Estimates, from a fitted model

Columns: ML-estimated band-gap energy [electronvolts]; ML-estimated formation enthalpy [eV/atom]; ML-estimated melting temperature [kelvin]
Rb2Sb4S6.3O0.7 = 1.93, -0.68, 785
MnC2 = 2.51, 0.30, 1454
Tl2Te0.97Se0.03Br6 = 2.04, -0.64, 736
HfS1.88Te0.12 = 1.36, -1.72, 1735
InS0.2Se0.8Br = 2.40, -0.83, 900
Rb3RuO2 = 1.16, -1.14, 1031
Sr2CdSb2 = 0.90, -0.90, 1289
Cs0.94Rb0.06Ge5BO12 = 4.87, -2.08, 1370
SrGeH2O4 = 5.37, -2.07, 1206
BaGe2Sb2 = 0.47, -0.48, 1101
Nd1.92Ta0.08Si2O7 = 5.75, -3.54, 1917
La0.23Sr0.77B6 = 1.17, -0.45, 2775
KInMo1.2Te0.8O6 = 3.07, -1.86, 1080
Ca3Co1.95Cd0.05O6 = 1.51, -2.39, 1742
Pr3Ta3N8 = 1.21, -1.52, 2225
Ga0.96In0.04As0.079Sb0.921 (space group F-43m) = 0.64, -0.21, 936
Ba2SiTe2S1.6Se0.4 = 2.10, -1.57, 1370
CsNdBr4 = 4.84, -2.23, 977
K2Au(BrO3)5 = 2.93, -0.34, 521
RbZn2YF2O3 = 4.89, -2.80, 1477
Te0.95S0.05 = 0.42, -0.01, 653
Cs4PtO4 = 1.65, -1.31, 957
Hg4SiTe6 = 0.70, -0.17, 842
Rb2Ba(SeS4)2 = 2.42, -0.82, 711
Ba3AsN = 1.06, -0.99, 1326
ZrRu2Au4O12 = 0.90, -0.99, 1237
Ca2Mo0.2NiO6W0.8 = 2.57, -2.59, 2026
GaAs0.05N0.95 = 2.78, -0.68, 2114
K2CoI4 (space group P21) = 2.83, -1.10, 702
Dy2(CrO4)3 = 2.43, -2.42, 1342
Cu0.78In0.34Al0.66Se2 = 1.79, -0.73, 1300
CoV4Se8 = 0.33, -0.79, 1303